Machine-learning estimates for materials that may not exist

Ba4H6O (space group P6_3mc) was studied in ML-hybrid DFT (HSE06), where its ε_∞ equals 3.58.
ScGeSe3 (space group R-3) was studied in ML-hybrid DFT (HSE06), where its ε_∞ equals 7.46.
Within ML-DFT (r2SCAN), O4ReZr (space group I4_1md) is found to have a clamped-ion permittivity ε_∞ computed with the r2SCAN functional of 7.41.
CaCdO4Si (space group Pnma) was studied in ML-DFT (r2SCAN), where its ε_∞ equals 3.12.